ML-DFT (r2SCAN) predicts that amorphous Ge32As36Se32 (remark: a learned potential made the glass) has a static dielectric constant of 15.8. ML-DFT (r2SCAN) gives a-K<sub>0.62</sub>Hf<sub>0.38</sub>O<sub>x</sub>N<sub>y</sub> (N/(N+O) = 0.22) (remark: a learned potential made the glass) a static dielectric constant of 12.1. ML-DFT (r2SCAN) gives amorphous Sn16Se67S17 (remark: a learned potential made the glass) a static dielectric constant of 9.2. ML-DFT (r2SCAN) predicts that a-Si<sub>0.77</sub>Ca<sub>0.23</sub>O<sub>x</sub>N<sub>y</sub> (N/(N+O) = 0.12) (remark: a learned potential made the glass) has a static dielectric constant of 6.60. ML-DFT (r2SCAN) predicts that a-Hf<sub>0.8</sub>Sc<sub>0.18</sub>Bi<sub>0.02</sub>O<sub>x</sub>N<sub>y</sub> (N/(N+O) = 0.5) (remark: a learned potential made the glass) has a static dielectric constant of 24.9. ML-DFT (r2SCAN) predicts that a-ZnO-TiO<sub>2</sub>-WO<sub>3</sub>-TeO<sub>2</sub> (31 mol% TiO<sub>2</sub>, 17 mol% WO<sub>3</sub> and 6 mol% TeO<sub>2</sub>, balance ZnO) (remark: a learned potential made the glass) has a static dielectric constant of 18.1. ML-DFT (r2SCAN) gives amorphous Ge34Se47S19 (remark: a learned potential made the glass) a static dielectric constant of 7.9. ML-DFT (r2SCAN) gives a-SiO<sub>2</sub>-P<sub>2</sub>O<sub>5</sub>-ZnO-Al<sub>2</sub>O<sub>3</sub> (26 mol% ZnO, 13 mol% P<sub>2</sub>O<sub>5</sub> and 5.3 mol% Al<sub>2</sub>O<sub>3</sub>, balance SiO<sub>2</sub>) (remark: a learned potential made the glass) a static dielectric constant of 5.29. ML-DFT (r2SCAN) gives a-B<sub>2</sub>O<sub>3</sub>-MgO-Al<sub>2</sub>O<sub>3</sub>-SiO<sub>2</sub> (33.6 mol% B<sub>2</sub>O<sub>3</sub>, 13.1 mol% SiO<sub>2</sub> and 12.4 mol% Al<sub>2</sub>O<sub>3</sub>, balance MgO) (remark: a learned potential made the glass) a static dielectric constant of 6.05. ML-DFT (r2SCAN) predicts that a-Ti<sub>0.5</sub>Al<sub>0.3</sub>Y<sub>0.2</sub>O<sub>x</sub>N<sub>y</sub> (N/(N+O) = 0.31) (remark: a learned potential made the glass) has a static dielectric constant of 21.8. ML-DFT (r2SCAN) gives amorphous Zr83Se17 oxide (remark: a learned potential made the glass) a static dielectric constant of 21.0. ML-DFT (r2SCAN) gives amorphous Al oxynitride with 22% N (remark: a learned potential made the glass) a static dielectric constant of 8.9. ML-DFT (r2SCAN) gives amorphous Sb18S45Se37 (remark: a learned potential made the glass) a static dielectric constant of 12.1. ML-DFT (r2SCAN) predicts that amorphous Si45Hf44La11 oxide (remark: a learned potential made the glass) has a static dielectric constant of 11.0. ML-DFT (r2SCAN) gives a-Ta<sub>0.58</sub>La<sub>0.42</sub>O<sub>x</sub>N<sub>y</sub> (N/(N+O) = 0.22) (remark: a learned potential made the glass) a static dielectric constant of 22.8. ML-DFT (r2SCAN) gives a-Ge<sub>51</sub>S<sub>6</sub>Se<sub>43</sub> (remark: a learned potential made the glass) a static dielectric constant of 20.4. ML-DFT (r2SCAN) predicts that a-La<sub>2</sub>O<sub>3</sub>-Nb<sub>2</sub>O<sub>5</sub>-Al<sub>2</sub>O<sub>3</sub> (38 mol% Nb<sub>2</sub>O<sub>5</sub> and 10 mol% Al<sub>2</sub>O<sub>3</sub>, balance La<sub>2</sub>O<sub>3</sub>) (remark: a learned potential made the glass) has a static dielectric constant of 21.8. ML-DFT (r2SCAN) predicts that a-B<sub>2</sub>O<sub>3</sub>-HfO<sub>2</sub> (42.9 mol% B<sub>2</sub>O<sub>3</sub>, balance HfO<sub>2</sub>) (remark: a learned potential made the glass) has a static dielectric constant of 9.1. ML-DFT (r2SCAN) predicts that a-GeO<sub>2</sub>-In<sub>2</sub>O<sub>3</sub>-ZnO (29.4 mol% ZnO and 22.7 mol% In<sub>2</sub>O<sub>3</sub>, balance GeO<sub>2</sub>) (remark: a learned potential made the glass) has a static dielectric constant of 12.3. ML-DFT (r2SCAN) predicts that a-In<sub>15</sub>S<sub>28</sub>Se<sub>31</sub>Te<sub>26</sub> (remark: a learned potential made the glass) has a static dielectric constant of 20.5. ML-DFT (r2SCAN) gives a-Nb<sub>2</sub>O<sub>5</sub>-SiO<sub>2</sub>-La<sub>2</sub>O<sub>3</sub>-Al<sub>2</sub>O<sub>3</sub> (28.9 mol% Nb<sub>2</sub>O<sub>5</sub>, 14.1 mol% La<sub>2</sub>O<sub>3</sub> and 13.3 mol% Al<sub>2</sub>O<sub>3</sub>, balance SiO<sub>2</sub>) (remark: a learned potential made the glass) a static dielectric constant of 13.5. ML-DFT (r2SCAN) predicts that a-Ge<sub>21</sub>In<sub>17</sub>Se<sub>62</sub> (remark: a learned potential made the glass) has a static dielectric constant of 13.4. ML-DFT (r2SCAN) gives amorphous Ge46Si23Sn31 (remark: a learned potential made the glass) a static dielectric constant of 24.1. ML-DFT (r2SCAN) predicts that amorphous C68Ti32 oxide (remark: a learned potential made the glass) has a static dielectric constant of 9.6.